compound, space group, case, theory, result
(100)-oriented Cu5AuZn6 surface, Cmmm, -, ML-RPBE, adsorption energy of O by RPBE 0.46 eV
(100)-oriented ZrTi2N surface, Cmmm, -, an ML model of the study of adsorption in HSE06 (starting from r2SCAN's structures), adsorption energy of O by HSE06 -3.27 eV
(110)-oriented FeAg surface, I4/mmm, -, ML-DFT-r2SCAN, adsorption energy of O by r2SCAN -0.44 eV
(0001)-oriented VBC surface, P6_3/mmc, -, "ML-BEEF-vdW, on RPBE's structures", adsorption energy of CO by BEEF-vdW -1.67 eV
(100)-oriented Li2GaAlSe4 surface, I-4, -, ML-DFT-r2SCAN, adsorption energy of CH3 by r2SCAN 0.75 eV
(010)-oriented Rb2InAuO4 surface, Amm2, -, ML-RPBE, adsorption energy of CO by RPBE -0.52 eV
(11-20)-oriented ZrNi2Si2 surface, P3m1, -, ML-RPBE, adsorption energy of CO by RPBE -1.44 eV
(011)-oriented Zr3CuC surface, Cmcm, -, "ML-BEEF-vdW, on RPBE's structures", adsorption energy of H by BEEF-vdW -1.05 eV
(100)-oriented BaCu3Sn4O12 surface, Im-3, -, ML-RPBE, adsorption energy of H by RPBE -1.10 eV
(10-11)-oriented SrPtIn6 surface, P-6m2, -, ML-RPBE, adsorption energy of OOH by RPBE 2.68 eV
(105)-oriented LaPb2 surface, I4_1/amd, -, an ML model of the study of adsorption in HSE06 (starting from r2SCAN's structures), adsorption energy of CO by HSE06 -0.83 eV
(0001)-oriented LiScTiTaC2S2 surface, R3m, -, ML-RPBE, adsorption energy of H by RPBE 0.75 eV
(001)-oriented La3Ru2Ga2 surface, P2_1/m, -, ML-RPBE, adsorption energy of H by RPBE -0.52 eV
(011)-oriented TbNiOs surface, Imma, -, an ML model of the study of adsorption in HSE06+D4 (starting from r2SCAN's structures), adsorption energy of F by HSE06+D4 -2.50 eV
HfTi3C2, P-3m1, (01-12) surface, ML-RPBE, adsorption energy of C by RPBE 0.37 eV
(110)-oriented NbV6Mo5 surface, Cmmm, -, "ML-BEEF-vdW, on RPBE's structures", adsorption energy of O by BEEF-vdW -2.31 eV